Approximate values: calculated results with some random noise added.

The entry for As_i diffusion in rutile germanium dioxide (P42/mnm, #136, q=+5) records the approximate r2SCAN migration barrier (along [1 0 0]) as 1.25 eV.
System: the Si0.5Ge0.5/Si(110) heterostructure with an interfacial Ge or Si atom replaced by Sb (1.19×10¹⁴ per cm²) (remark: the alloy is an ordered stand-in); functional: approximate r2SCAN; segregation energy (from the interior of Si): about 0.11 eV.
Q: What is the approximate r2SCAN+rVV10 with HSE06 band edges conduction offset (film less substrate) for SiO2 (101) [P41212] on top of Nb2O5 (100) [C2/c]? A: about 3.19 eV.
Result for F on O's site next to a vacancy of Zr in monoclinic ZrO2 (P21/c) (remark: the host may rearrange around F_O–v_Zr(0); F_O–v_Zr can rearrange into a lower defect; the host may rearrange around v_Zr(0); v_Zr can rearrange into a lower defect), approximate HSE06 level, binding energy (positive if they attract) (between neutral defects): about 4.6 eV.
We consider As on Si's site next to B on Si's site in zinc-blende SiGe (F-43m, an ordered alloy) (remark: As_Si–B_Si(0) can rearrange into a lower defect; B_Si(-1) can rearrange into a lower defect), for which the approximate HSE06 binding energy (positive if they attract) (Fermi level at the conduction band's bottom) is about 0.58 eV.
According to approximate r2SCAN, the transition level above valence band (+1/-1) for Ca_Zr–Cl_O in monoclinic zirconia (remark: the host may rearrange around Ca_Zr–Cl_O(+1)) equals 0.4 eV.
The approximate PBE0 transition level above valence band (-1/-2) for O_N–Si_N in beta-silicon nitride (P63/m, #176) is about 4.47 eV.
This section concerns a Σ5(310) Mo grain boundary with C at both interstitial site 2 and the loose substitutional site (2-fold supercell), whose segregation energy per defect in approximate r2SCAN (Ansatz, relaxing) is about -0.4 eV.
